Estimated by a model fitted to DFT

| compound | functional | remark | interfacial work of separation [J/m²] |
|---|---|---|---|
| hexagonal Mg(0001) on top of cubic KF(100) | surrogate r2SCAN+rVV10 | this method failed a lab check: work of separation | 0.28 |
| cubic Ge(110) on top of orthorhombic Sr3GeO(100) | surrogate r2SCAN+rVV10 | - | 1.62 |
| rhombohedral RbLuS2(10-11) on top of orthorhombic CsO(011) | surrogate r2SCAN+rVV10 | - | 0.4 |
| Pm-3m NbIr3(100) on Fd-3m HfW2(111) | surrogate r2SCAN+rVV10 | - | 6.55 |